Estimates, from a fitted model

# ML-estimated Youngs modulus [GPa]
LiTbGe 114
Nb2Mn 173
hexagonal Re0.7Fe0.3 (P63/mmc) 394
BaCeSc6O12 206
TiWZrC3 470
Ti0.9Nb0.1C 469
Gd0.98Ca0.02FeO3 (Pnma) 219
GdTiB4 395